# Estimates from a network trained on simulations for materials that may not exist (not first-principles results)

Ta2Te3 (P21/m)
functional: ML-r2SCAN+rVV10
estimated band gap: 0.0 eV

Zn$_3$SnVN$_4$ (No. 215)
functional: ML-r2SCAN
estimated band gap: 0.0 eV